# Values estimated by a neural network for possibly hypothetical materials (not calculations)

Al4Pt3IrLa2 (P-4m2); ML-DFT (r2SCAN); plasma frequency ωp: 3.9 eV
BiPd2SrSb (P2_1/m); ML-r2SCAN+rVV10; plasma frequency ωp: 4.2 eV
TcTi2C3 (Immm); ML-r2SCAN, from the Fermi surface; ⟨ħω_p⟩: 4.6 eV
FeTa2Se6 (P-1); ML-DFT (r2SCAN); plasma frequency ωp: 1.0 eV
Zn4Ca5 (C2/m); ML-DFT (r2SCAN); plasma frequency ωp: 3.6 eV
Ir6Ga3Ca4Sr6Ba2 (Cm); ML-DFT (r2SCAN); plasma frequency ωp: 1.8 eV
Co2YLa3 (Ibam); ML-DFT (r2SCAN); plasma frequency ωp: 2.6 eV
IrGa4Mn (I4/mcm); ML-DFT (r2SCAN); plasma frequency ωp: 3.1 eV
CoSiTe4 (P2/c); ML-r2SCAN+rVV10; plasma frequency ωp: 2.2 eV
Zn3PdLa2 (Pmm2); ML-DFT (r2SCAN); plasma frequency ωp: 3.8 eV
ZnCu4Sc5 (P4/mmm); ML-DFT (r2SCAN); plasma frequency ωp: 4.8 eV
Pu4VZnSe13 (Pmn21); ML-DFT (r2SCAN); plasma frequency ωp: 1.3 eV
Bi15Mg2Sr2 (R-3m); ML-DFT (r2SCAN); plasma frequency ωp: 3.1 eV
Bi2AuRh2 (P4/mbm); ML-DFT (r2SCAN); plasma frequency ωp: 3.8 eV
Pt3RuNb4 (Pmmm); ML-DFT (r2SCAN); plasma frequency ωp: 6.4 eV
Mg12Zn4Cu3Pd15Pt5Au (Amm2); ML-DFT (r2SCAN); plasma frequency ωp: 5.0 eV
PdSn5 (C2/m); ML-DFT (r2SCAN); plasma frequency ωp: 6.6 eV
CoZrB (P-62m); ML-DFT (r2SCAN); plasma frequency ωp: 3.1 eV
Sc2YS4 (Cmcm); ML-DFT (r2SCAN); plasma frequency ωp: 2.4 eV
Sr6RhPt (P-31c); ML-DFT (r2SCAN); plasma frequency ωp: 2.0 eV
CoY3C3 (Cmcm); ML-DFT (r2SCAN); plasma frequency ωp: 2.0 eV
Zr4IrPd (I422); ML-DFT (r2SCAN); plasma frequency ωp: 2.9 eV
SnPd6 (P4/mmm); ML-DFT (r2SCAN); plasma frequency ωp: 4.6 eV
Zn2Rh2B (P4/mbm); ML-DFT (r2SCAN); plasma frequency ωp: 4.3 eV